These calculated values have been blurred a little, so none is exact.

The approximate r²SCAN with HSE06 band edges prediction for the E_c − E_F at the interface of PtSi on InGaP2(001) (remark: this method failed a lab check: a barrier's change between two contacts on one III–V crystal; this method failed a lab check: a barrier's change between two nitrides or other such compounds on Si or Ge) is 0.9 eV.
Approximate r²SCAN+rVV10 with HSE06 band edges | Pd(111) deposited on YPO4(100) (zircon type) | E_c − E_F at the interface | about 4.3 eV
Note that the approximate r²SCAN (+3/+1) level relative to the valence band maximum for the vacancy–zirconium complex (V_O–Zr_Ga) in beta-Ga2O3 (remark: Zr_Ga–v_O(+3) has rearranged away from the named sites) is 1.08 eV.
The short answer is that the approximate HSE06 complex binding energy (> 0 is attractive) for In_Hf^-1 + La_Hf^-1 -> (In_Hf–La_Hf)^-2 for the lanthanum–indium complex (La_Hf–In_Hf) in monoclinic HfO2 is -0.2 eV.
